Estimates, from a fitted model

Columns: ML-estimated bulk modulus [GPa]; ML-estimated melting temperature [K]; ML-estimated Debye temperature [kelvin]; ML-estimated heat of formation [eV per atom]
N2CaGe: 126 1800 515 -0.84
Ga3C: 91 900 370 0.05
Sr3P2S8: 38.4 1300 275 -1.45
Ag3Al: 103 1100 228 -0.09
Bi2Ni3O6 [P-1, triclinic]: 101 1500 335 -1.23
Sn8Al3: 53 630 222 -0.06
CsFe4As12: 102 1300 365 -0.26
NiInO2: 159 1800 369 -1.38
Rh3Se2 [R-3m, rhombohedral]: 154 1400 312 -0.29
ReCrBa2O6: 160 2000 421 -2.58
PdK2Br6: 16.2 690 142 -1.12
La0.06Ce0.94Ni0.8Bi2: 70 1400 186 -0.66
La0.49Ca0.51MnO3: 160 2000 516 -2.77
Te7Fe3: 76 1200 313 -0.16
NaCdNi2F7: 79 1300 381 -2.42
SiBr: 14.6 610 186 -0.57
Cr2PbO4: 135 1800 345 -2.00
Er5Si3Al: 83 1900 320 -0.79
Sn4La2N6C: 71 1300 305 -0.52
CuAlIr2AgS6: 103 1400 265 -0.60
Os4Rh: 367 2900 457 -0.02
As0.13P0.87: 28.3 890 297 -0.04
LiTi6O13: 145 1700 585 -3.21
PbAg2Cs6S5: 17.2 930 125 -1.06